YVO4 (P4/nbm) was studied in ML-r²SCAN, where its electron mass parallel to the c-axis equals 1.59 m0.

Within ML-r²SCAN, Ba2AuIn5 (Amm2) is found to have a ratio of absorption cross-section to particle volume for a small sphere suspended in water at wavelengths of 400 to 700 nm of 16.3 μm²/μm³.

hexagonal Cr2AlC(10-10)/SiO2(101) (P4_12_12) was studied in ML-r2SCAN+rVV10, where its interfacial dipole equals -2.34 eV.

RhCr3InO12 (#148) was studied in ML-r2SCAN+U, where its magnetization M equals 0.000 μB/atom.

Within ML-r2SCAN+rVV10, Cs3Ca2ZnSbAs2 (P4mm) (at 300 K) is found to have a phonon frequency at which cumulative κ_lat reaches 90% of the total of 129 cm-1.

Within ML-r²SCAN, AlRe2Ti3 (#123) is found to have a lowest plasmon energy ħω_pl of 17.6 eV.

Ag3Ba2MnF9 (P-3m1) was studied in ML-HSE, where its bandgap calculated with spin–orbit coupling (SOC) equals 2.97 eV.

Within ML-r²SCAN, PdMgCuO4 (#74) (300 K) is found to have a median relaxation time τ of the heat carriers of 37.3 ps.